Estimates, from a fitted model

# ML-estimated Debye temperature [K]; ML-estimated formation enthalpy [eV/atom]; ML-estimated total thermal conductivity [W/(cm K)]; ML-estimated volume per atom [Å³]
LaHf2Al4Rh 318 -0.65 0.149 19.38
TiFe2Te4 195 -0.44 0.0133 23.0
Pr0.3Lu4.7Si3 283 -0.81 0.0335 22.8
Gd4CdS 201 -0.83 0.0128 27.4
EuSi8Ag4 323 -0.11 0.069 18.03
HfCu2 283 -0.18 0.237 14.97
Yb3Co2Cu3As6P6 298 -0.60 0.0409 17.09
BaNdCuSe3 219 -1.80 0.0110 26.5
rhombohedral CaCu3PtO6 (R-3c) 357 -1.25 0.0251 11.36
orthorhombic Fe1.97Os0.03B (Fddd) 598 -0.22 0.218 9.27
hexagonal Nb0.77Mo0.23B2 (P6/mmm) 835 -0.66 0.69 8.83
Sr3Bi1.99Te0.01 163 -0.99 0.0090 38.2
YSi3Rh 401 -0.80 0.199 16.76
Nb19.788Ti0.612Ru5.7Ge3.9 403 -0.35 0.118 16.58
NdSbPd 235 -1.19 0.0162 23.5
YMg3P3 443 -1.08 0.0434 21.4
Si2GeAs3 277 -0.15 0.102 22.5
La2Pt7 (P63/mmc) 235 -0.81 0.169 18.39
VSeS 258 -0.88 0.0334 18.61
Yb2Zr4O11 481 -3.81 0.0380 12.25
Sc5F8 462 -3.43 0.0357 13.93
Fe0.18Ni0.82 453 -0.08 1.04 11.09
Ba3Li4Sb4 232 -0.97 0.0159 28.7
SrCu2N2 357 -0.23 0.090 13.69
CaRu4P12 584 -0.63 0.075 15.18
AlSiPd (Cmcm) 368 -0.56 0.275 15.24
Cs1.96Ce0.04W 75.5 0.28 0.0188 52.8
Eu5Al2Sb6 196 -0.99 0.0125 31.8
MnIr2 371 -0.21 0.402 13.89
HfCu2Si 343 -0.47 0.222 14.17
LaRhAl 238 -0.82 0.108 20.9
NbFe12 442 -0.02 0.225 12.39